Properties predicted by machine learning:

[ML-r2SCAN] Zn2InAsSe2 [Imm2]: birefringence = 0.038
[ML-HSE06] K4PdO4 [I4/m]: birefringence = 0.462
[ML-HSE06, on the structure from r²SCAN+U, of the electrons alone, at long wavelengths] HfTi3O8 [P-4m2]: birefringence = 0.117
[ML-r2SCAN] SrPt2SnO6 [R-3]: birefringence = 0.580
[ML-r²SCAN and r²SCAN+rVV10] BaSrMgP2 [Cmc2_1]: birefringence = 0.044
[ML-r²SCANh, of the electrons alone, at long wavelengths] AgMg2BS4 [Pmn2_1]: birefringence = 0.073
[ML-r2SCAN] Ba3Ca2Cd7As8 [Cmc2_1]: birefringence = 0.088
[ML-HSE06] MnSiON [Pca2_1]: birefringence = 0.505
[ML-r²SCAN+U and HSE06] Mg19CoO20 [P4/mmm]: birefringence = 0.007
[ML-r²SCAN, of the electrons alone, at long wavelengths] BeSi2O5 [Pnma]: birefringence = 0.026
[ML-r2SCAN] chalcopyrite-type BeSiP2: birefringence = 0.014
[ML-HSE06] AgAuF4 [I4/mcm]: birefringence = 0.112
[ML-HSE06] RbCa2S3 [Cmcm]: birefringence = 0.178
[ML-r²SCANh, of the electrons alone, at long wavelengths] SiGe3C2 [P1]: birefringence = 0.235
[ML-HSE06] SrBiAsS [R3m]: birefringence = 0.769
[ML-r²SCAN and r²SCAN+rVV10] TaHS2 [R3m]: birefringence = 0.761
[ML-PBEsol+U] CsK4CuSb2 [R-3m]: birefringence = 0.380
[ML-r2SCAN] Y2GaTaO7 [Imma]: birefringence = 0.038
[ML-HSEsol, of the electrons alone, at long wavelengths] In3AlP4 [Pmn2_1]: birefringence = 0.027
[ML-HSE06] orthorhombic Ca3AsN: birefringence = 0.012
[ML-r²SCAN, of the electrons alone, at long wavelengths] Ca3CdS2O2 [C2/m]: birefringence = 0.093
[ML-r2SCAN] Pr5As2O10F [Pnnm]: birefringence = 0.055
[ML-r2SCAN] Na2ReF7 [C2/c]: birefringence = 0.030
[ML-r²SCAN, of the electrons alone, at long wavelengths] Zn(OH)2 [P-3m1]: birefringence = 0.035